At the ML-r2SCAN+rVV10 level, a dilute Si solute in Sb (space group R-3m) shows a heat of solution with respect to the pure elemental solute of 0.69 eV.

According to ML-r2SCAN meta-GGA, a dilute Ba dopant in niobium metal (space group P6/mmm, #191) has a heat of solution with respect to the pure elemental solute of 4.10 eV.